Surrogate-model predictions

When nitrogen substituting for oxygen next to a missing hafnium atom in polar orthorhombic HfO2 is calculated with ML-predicted HSE06, the defect-pair binding energy for N_O(+1) + v_Hf(-1) → N_O–v_Hf(0) is 4.27 eV.
We ran ML-predicted HSE06 on one Ge atom in place of a host Si atom adjacent to P at a site normally held by Si in α-quartz SiO2 and found that its energy lowering upon pairing, Ge_Si(0) + P_Si(+1) → Ge_Si–P_Si(+1) is 0.09 eV.
When Lu substituting for Ga with P at a site normally held by O as its nearest neighbour in β-Ga2O3 is calculated with ML-predicted HSE06, the charge-conserving binding energy for Lu_Ga(0) + P_O(0) → Lu_Ga–P_O(0) is -0.31 eV.